Learned estimates of DFT results for materials that may not exist (not calculations):

antimony(0001)/yttrium oxide (110) (bixbyite structure) stack by ML-r2SCAN+rVV10 with HSE06 band edges => Schottky barrier Φn 3.2 eV